Surrogate-model predictions

{"compound": "4H-SiC", "system": "As_C-Sc_C pair", "method": "estimated HSE06", "remark": "shallow levels aren't counted", "thermodynamic +1/0 level above the valence band [eV]": 1.44}